Machine-learning estimates, not calculations

{"formula": "YSe (100) [Fm-3m] on a MnPt (101) [P4/mmm] substrate", "xc": "surrogate r2SCAN+rVV10", "work of separation W_sep [J m-2]": 1.98}
{"formula": "CaAg (001) [Cmcm] on an YPd3 (100) [Pm-3m] substrate", "xc": "surrogate r2SCAN+rVV10", "work of separation W_sep [J m-2]": 2.86}